## SiS2 (010) (Ibam)/BaHfN2 (001) (P4/nmm) interface
ML-r2SCAN+rVV10 with HSE06 band edges results
valence offset (film less substrate): -3.10 eV

## La2Zr2O7 (110) (Fd-3m)/ZnGa2O4 (100) (Fd-3m) interface
ML-r2SCAN+rVV10 with HSE06 band edges results
valence offset (film less substrate): 0.88 eV

## BaTiO3 (100) (P4mm)/RbI (100) (Fm-3m) interface
ML-r2SCAN+rVV10 with HSE06 band edges results
valence offset (film less substrate): -1.16 eV

## R-3m TlSbTe2(11-20) on Pnma Sr2Ge(100)
ML-r2SCAN+rVV10 with HSE06 band edges results
valence offset (film less substrate): -0.12 eV

## F-43m VFeSb(110) on Pnnm In4Se3(010)
ML-r2SCAN+rVV10 with HSE06 band edges results
valence offset (film less substrate): -0.08 eV

## TlCl (110) (Pm-3m)/LaFeO3 (100) (Pnma) interface
ML-r2SCAN+rVV10 with HSE06 band edges results
valence offset (film less substrate): 0.10 eV

## P63/mmc BN(0001) on Pnna BiNbO4(010)
ML-r2SCAN+rVV10 with HSE06 band edges results
valence offset (film less substrate): -0.90 eV

## Ca4Al6O13 (100) (I-43m)/Ba4Ta2O9 (10-12) (P63/m) interface
ML-r2SCAN+rVV10 with HSE06 band edges results
valence offset (film less substrate): -0.64 eV

## SnS (100) (Pnma)/CdSnP2 (100) (I-42d) interface
ML-r2SCAN+rVV10 with HSE06 band edges results
valence offset (film less substrate): 0.30 eV

## MgPdF6 (21-3-2) (R-3)/Ba2ZnSb2 (110) (Ibam) interface
ML-r2SCAN+rVV10 with HSE06 band edges results
valence offset (film less substrate): -3.47 eV

## P2O5 (100) (Pnma)/Sr2SnS4 (100) (Ama2) interface
ML-r2SCAN+rVV10 with HSE06 band edges results
valence offset (film less substrate): -5.38 eV

## P21/c La2SiO5(100) on Fm-3m ZrO2(111)
ML-r2SCAN+rVV10 with HSE06 band edges results
valence offset (film less substrate): 0.27 eV

## P-3m1 CaCd2Sb2(0001) on P-3m1 Ag2BaS2(0001)
ML-r2SCAN+rVV10 with HSE06 band edges results
valence offset (film less substrate): 1.35 eV

## InN (10-10) (P63mc)/InS (010) (Pnnm) interface
ML-r2SCAN+rVV10 with HSE06 band edges results
valence offset (film less substrate): -0.57 eV

## Pnma Sb2S3(100) on P21/c TaON(100)
ML-r2SCAN+rVV10 with HSE06 band edges results
valence offset (film less substrate): 1.35 eV

## TiS3 (001) (P21/m)/CuGaSe2 (110) (I-42d) interface
ML-r2SCAN+rVV10 with HSE06 band edges results
valence offset (film less substrate): -0.35 eV

## ScPdSb (110) (F-43m)/ZnS (10-10) (P63mc) [4H polytype] interface
ML-r2SCAN+rVV10 with HSE06 band edges results
valence offset (film less substrate): 2.29 eV

## La2O2Se (01-11) (P-3m1)/Ge (111) (Fd-3m) interface
ML-r2SCAN+rVV10 with HSE06 band edges results
valence offset (film less substrate): -1.94 eV

## Fdd2 PtF4(010) on Fd-3m Si(111), fit 3
ML-r2SCAN+rVV10 with HSE06 band edges results
valence offset (film less substrate): -1.57 eV

## Ba2SnO4 (001) (I4/mmm)/MoSe2 (0001) (P63/mmc) interface
ML-r2SCAN+rVV10 with HSE06 band edges results
valence offset (film less substrate): -0.14 eV

## Pbca HfO2(011) on I-4 ZnAl2Se4(100)
ML-r2SCAN+rVV10 with HSE06 band edges results
valence offset (film less substrate): -0.75 eV

## ZnWO4 (010) (P2/c)/BiVO4 (110) (C2/c) interface, fit 2
ML-r2SCAN+rVV10 with HSE06 band edges results
valence offset (film less substrate): -1.06 eV

## SrZrO3 (001) (Pnma)/La2O3 (110) (Ia-3) interface
ML-r2SCAN+rVV10 with HSE06 band edges results
valence offset (film less substrate): -0.59 eV

## CuRhO2 (01-12) (R-3m)/CaPtF6 (01-12) (R-3) interface
ML-r2SCAN+rVV10 with HSE06 band edges results
valence offset (film less substrate): 2.53 eV